# A fitted model's guesses for materials that may not exist (not first-principles results)

Formula & Space group & Case & Theory & Activation barrier for hopping [eV] \\
\hline
Ca$_{2}$O$_{20}$Sm$_{6}$Sr$_{3}$Y$_{4}$ & P$\bar{1}$ & vacancy-mediated Sr self-diffusion, ion charge: 2, path: the easiest & ML-HSE06 on a learned potential's paths & 1.64 \\